Predictions of a model fitted to DFT:

Calculations on CuPd(110)/Ni2Si(100) with ML-r2SCAN+rVV10 yield a spacing of 1.63 Å.